Machine-learning estimates for materials that may not exist (not simulated directly):

crystal	space group	theory	largest phonon DOS gap [1/cm]
radium calcium arsenide RaCa$_2$As$_2$	P$\bar{3}$m1	ML-r2SCAN+rVV10	8